Estimates, from a fitted model

Columns: ML-estimated fundamental gap [electron-volts]; ML-estimated melting point [kelvin]; ML-estimated formation enthalpy [eV atom⁻¹]
LiDy₀.₈Pr₀.₂O₂: 5.65, 1930, -3.19
Ba₂AlSbO₆ (Fm3̄m, cubic): 3.82, 2036, -2.87
SrAgSO: 1.73, 1301, -1.65
Nd₂Si₂S₇: 3.01, 1387, -1.59
Tl₀.₅K₀.₅Se₂: 1.64, 692, -0.49
HgSe₀.₂₅S₀.₇₅: 0.74, 1034, -0.23
Na7Li2Ag3N4: 1.36, 888, -0.13
KIn3Se5: 2.09, 1039, -0.82
CaCu₂Se₂: 2.04, 1447, -1.00
YAsI₃ (Pnma, orthorhombic): 1.75, 875, -1.17
GdCd4B3S10: 2.72, 1133, -0.85
Pr₂Mo₂O₇: 0.39, 1904, -2.84
NdTlB₂O₆: 3.50, 1585, -2.59
Bi₀.₈Y₀.₂B₃O₆: 4.22, 1068, -2.42
As₀.₀₂Sb₁.₉₈Se₃: 1.14, 852, -0.26
CaZn₂BN₃ (P6₃/mmc, hexagonal): 2.68, 1495, -0.74
Ag2PdS2: 0.66, 1034, -0.23
BiIO₁₄Sr₄Y₆: 3.68, 2087, -3.31
Pr₃MgTe₃F₅: 1.97, 1570, -3.09
Cs₂Rb₂ZrBr₂Cl₆: 4.47, 870, -2.19
K₁₀Cd₄Ge₄Se₁₇: 2.40, 1000, -0.98
YPt0.15Pd0.85Sb: 0.19, 1719, -1.22
Mg₃MnO₅: 2.66, 2148, -2.73
As3Ca2O18Se5: 4.69, 959, -1.52
BaH₄N₂ (I4₁/amd, tetragonal): 3.69, 714, -0.55
SrCu₀.₁Zn₀.₉O₂: 2.77, 1739, -2.37
BCl₂LiMg₂O₃: 7.42, 1217, -2.66
Ge2Sb2Te2S3: 0.95, 826, -0.27
CoP₄: 0.25, 1394, -0.41
ZnSe₀.₀₂S₀.₉₈: 3.58, 1876, -1.05
NaSmTe2: 2.01, 1525, -1.51
CaTiS₃: 0.78, 1396, -1.80